Estimated by a model fitted to DFT

At the estimated r2SCAN level, Ge_Be with a neighbouring V_Be [0] in BeO in P63mc (wurtzite) shows a kinetic barrier to long-range diffusion of 2.28 eV.
At the ML-HSE06 level, O_C + V_C complex carrying total charge +1 in SiC in F-43m (3C) shows a migration barrier of 4.54 eV.
According to ML-r2SCAN, Pd migration by the vacancy mechanism in Nb in Im-3m (bcc, on Nb's site, paired with a vacancy of Nb) has a diffusion barrier of 1.27 eV.
According to surrogate HSE06, Zn in interstitial configuration, q = +2 in Cu2O in Pn-3m (cuprite) has a migration barrier of 0.42 eV.
At the ML-estimated r2SCAN level, the interstitial Ta atom with charge +2 in HfZrO4 in Pc (ordered ferroelectric) shows a hopping barrier for long-range diffusion of 2.24 eV.
At the surrogate r2SCAN level, substitutional Lu on the W sublattice diffusing with a W vacancy in W in Im-3m (bcc) shows a rate-limiting migration barrier of 2.12 eV.
At the surrogate HSE06 level, Mn interstitial with charge +1 in zinc-blende ZnSe shows a migration barrier of 0.44 eV.
According to estimated r2SCAN, vacancy-assisted B on Ta sites (with V_Ta) in TaN in P-6m2 (WC-type) has an activation energy for migration of 3.04 eV.
At the ML-r2SCAN level, Sb_int^-1 in ZnS in F-43m (zinc-blende) shows a migration energy of 0.74 eV.
At the estimated r2SCAN level, Nb migration by the vacancy mechanism in AlAs in F-43m (zinc-blende, on Al's site, paired with a vacancy of Al, charge -2) shows a migration barrier of 2.03 eV.
According to ML-estimated r2SCAN, Zn on Pt moving with a neighbouring V_Pt in Pt in Fm-3m (fcc) has a hopping barrier for long-range diffusion of 1.33 eV.
At the ML-predicted r2SCAN level, Re on interstitial sites in charge state +3 in Al2O3 (corundum) shows a rate-limiting migration barrier of 3.81 eV.
At the surrogate HSE06 level, Mn(i) in charge state +2 in Si2N2O in Cmc21 (orthorhombic) shows a diffusion barrier of 0.48 eV.
At the ML-estimated r2SCAN level, Sb migration by the interstitial mechanism in Sc2O3 in Ia-3 (bixbyite, charge -1) shows a long-range migration barrier of 1.31 eV.
At the ML-predicted r2SCAN level, vacancy-assisted N on Si sites (with V_Si) carrying total charge +1 in Si (diamond-cubic) shows a migration barrier of 2.78 eV.
At the ML-r2SCAN level, migration of interstitial bromine in BN in F-43m (zinc-blende, charge +1) shows an activation energy for migration of 2.58 eV.
According to estimated r2SCAN, S_O with a neighbouring V_O, q = 0 in SnO in P4/nmm (tetragonal) has a migration barrier of 2.51 eV.
At the estimated r2SCAN level, the +1 state of the S interstitial in ZnTe in F-43m (zinc-blende) shows a migration barrier of 0.61 eV.
At the estimated r2SCAN level, vacancy-assisted Ta on La sites (with V_La) carrying total charge -1 in La2O3 (hexagonal) shows a kinetic barrier to long-range diffusion of 2.1 eV.
At the ML-r2SCAN level, migration of interstitial germanium in ZnO in P63mc (wurtzite, charge 0) shows a migration barrier of 0.8 eV.
According to surrogate r2SCAN, vacancy-assisted Zr on B sites (with V_B) in charge state 0 in BAs (zinc-blende) has an activation energy for migration of 3.98 eV.
According to ML-r2SCAN, Ru-site Al with an adjacent Ru vacancy in Ru (hcp) has a migration barrier of 2.13 eV.
At the ML-HSE06 level, W atom at an interstitial site in charge state +6 in GaN (wurtzite) shows a long-range migration barrier of 2.2 eV.
According to surrogate r2SCAN, the interstitial Si atom [+4] in LiTaO3 in R3c (rhombohedral) has an energy barrier for diffusion (excluding formation) of 2.45 eV.